# Properties predicted by machine learning for materials that may not exist

ML-HSE06+SOC gives the InxGa1−xAs (x = 0.4375)/InxAl1−xAs (x = 0.625) heterojunction grown on InP(110) (remark: this method failed a lab check) an E_c(In0.625Al0.375As) - E_c(In0.4375Ga0.5625As) of 0.39 eV.